Estimates, from a fitted model

# ML-estimated band gap [eV]; ML-estimated Debye temperature [K]; ML-estimated mean atomic volume [Å³]; ML-estimated formation enthalpy [eV/atom]; ML-estimated high-frequency dielectric constant
Rb4Si(PSe3)4 | 2.22 144 30.1 -0.71 4.9
Ba4LiC3S10Br | 3.17 209 24.9 -1.32 4.1
GaSb0.18N0.82 | 1.22 473 13.97 -0.45 7.1
CsErTe3O8 | 3.47 230 17.79 -1.86 3.9
EuCu2SiSe4 | 2.18 223 22.8 -0.93 7.0
Br2O5 | 3.85 222 15.94 0.03 3.8
C2/m Bi1.9As0.1S3 | 1.21 191 25.0 -0.30 13
Ga0.55In0.45P | 1.98 364 22.5 -0.44 9
BrSb2 | 1.12 161 32.3 -0.27 14
C2/m Cr2Fe0.92Mn0.08Se4 | 0.61 269 18.83 -0.61 14
Sr6ZrHg6S14 | 2.28 205 25.0 -1.37 6.1
GaLi5S4 | 3.92 417 17.03 -1.40 4.2
P4_2/mnm Zn0.85Cd0.15F2 | 7.50 381 11.85 -2.60 2.2
NdCdO2 | 2.64 312 15.68 -2.59 5.1
B2YbO4Cl | 3.97 425 12.40 -2.95 3.0
R-3m TlCrTe1.8Se0.2 | 0.16 165 27.1 -0.39 15
R3m Ge0.85Sn0.15Te | 0.60 200 28.0 -0.24 37
In8S1.26Te13.74 | 0.97 159 33.5 -0.36 10
Pb0.99Pd0.01Cl2 | 4.10 148 26.1 -1.23 4.8
SrAlSn0.2Si0.8H | 0.57 372 19.88 -0.47 11
HgI0.1Br0.9Cl | 3.35 106 30.6 -0.66 4.0
Sr0.75Ba2.25CrN3H0.22 | 0.66 246 21.0 -0.92 7.7
K0.1Rb0.9TbSe2 | 2.95 218 30.4 -1.98 5.0
Na2V3HO9 | 2.78 375 13.00 -2.24 3.4
Rb0.9Ga0.11Ge1.89Zn0.1N3 | 3.13 479 14.34 -0.39 4.4
C2/m SbTeBr | 1.38 146 31.8 -0.33 11
Pnma K3NbS4 | 3.14 203 29.2 -1.40 3.8
Cr(CuSe)3 | 0.66 232 18.41 -0.36 11
CsGa3O5 | 4.62 353 15.14 -2.21 3.1
Cr0.58Rh1.42O3 | 1.72 493 10.25 -1.36 9
RbLiAu8O13 | 1.74 234 14.12 -0.40 6.3
Si0.96C0.04 | 0.99 636 19.18 -0.02 12